Crystal; Space group; Case; Functional; Remark; Result
Pb₂Cu₃B₄; Ibam; -; ML-DFT-r2SCAN; -; predicted band gap E_g 0.00 eV
hexagonal Zr (101̄1)/rhombohedral GeTe (112̄0) stack; -; -; ML-r²SCAN+rVV10 with HSE06 band edges; this method failed a lab check; n-type barrier height 0.47 eV
Y4Al7In21As32; P21; interstitial As; ML-DFT-HSE06; further charges may be stable; ε(0/−1) − E_v 0.68 eV
CuLaO(AsO₄); Pnma; -; ML-DFT-HSE06; -; high-frequency relative permittivity 3.53